Estimates only: a machine-learned model predicted what each named method would give, and no value below is a calculation or measurement. Some random noise has been added.

This section concerns ZrSiO4 (I41/amd) containing the O vacancy and one Zn atom in place of a host Si atom as nearest neighbours, whose pair binding energy (neutral charge states, negative if unbound) in estimated HSE06 is 6.8 eV.
With the estimated HSE06 functional, the pair stabilization energy (energy saved by combining two neutral defects into a neutral complex) for Bi at a site normally held by Al with the Sb-on-As substitution as its nearest neighbour in zinc-blende AlAs works out to about 0.4 eV.
We report the estimated HSE06 pair binding strength (energy by which the neutral pair lies below its separate neutral constituents) for the nearest-neighbour pair of an interstitial Ru atom and substitutional W on the Si site in HfSiO4 as 5.1 eV.
Note on Li substituting for Zn next to the Co_i defect in ZnO (P63mc): pair dissociation energy (energy needed to split the neutral pair into isolated neutral defects) with estimated HSE06 is 3.31 eV.
Checked the estimated HSE06 pair dissociation energy (energy needed to split the neutral pair into isolated neutral defects) for Zr at a site normally held by Ti paired with Bi at a site normally held by Ti at nearest-neighbour distance in SrTiO3 (I4/mcm) and got 0.6 eV.
For an extra Cr atom on the monolayer directly beside substitutional O on the S site in monolayer WS2, the complex binding energy (sum of the two neutral formation energies minus that of the neutral pair) at the estimated HSE06 level of theory is 1.4 eV.
Estimated HSE06 puts the binding energy for the V_Zn defect in the first coordination shell of H substituting for S in ZnS (remark: all defects neutral) at 2.27 eV.
Question: For the Cl_O substitutional defect and the Na interstitial on neighbouring sites in rock-salt MgO, what is the binding energy (drop in energy from two distant neutral defects to one neutral pair) in estimated HSE06? Answer: about -0.4 eV.
What does estimated HSE06 give for the defect-pair binding energy of one Se atom in place of a host O atom and the Cd-on-La substitution side by side in hexagonal La2O3 (remark: all defects neutral)? 0.8 eV.
Our estimated HSE06 estimate of the binding energy (energy released when two neutral defects form a neutral pair) for the Pt-on-B substitution paired with Hf at an interstitial site at nearest-neighbour distance in zinc-blende BAs is about 1.05 eV.
